Values estimated by a neural network for known or invented materials (not calculations)

When rhombohedral La3YAl8 (space group R3m, no. 160) is calculated with ML-DFT (r2SCAN), the C33 is 136 GPa.